| compound | functional | remark | mass density (ρ) [g/cm³] |
|---|---|---|---|
| Hf0.89W0.06Ca0.05O1.09N0.61 glass | ML-r2SCAN+rVV10 | a learned potential made the glass | 9.47 |
| Ta63B32Zr5 glass | ML-r²SCAN | a learned potential made the glass | 13.92 |
| Fe53Mo24B23 glass | ML-r²SCAN | a learned potential made the glass | 8.06 |
| Si0.7Y0.3O0.59N0.84 glass | ML-r2SCAN+rVV10 | a learned potential made the glass | 3.69 |
| W67Fe21Sr12 glass | ML-r²SCAN | a learned potential made the glass | 13.49 |
| Bi2O3-ZrO2-HfO2 glass (molar ratio 36.1:50.3:13.6) | ML-r2SCAN+rVV10 | a learned potential made the glass | 7.55 |
| amorphous Te60Si40 | ML-r2SCAN+rVV10 | a learned potential made the glass | 4.25 |
| Y2O3-doped Al2O3 glass (17 mol% Y2O3) | ML-r2SCAN+rVV10 | a learned potential made the glass | 3.56 |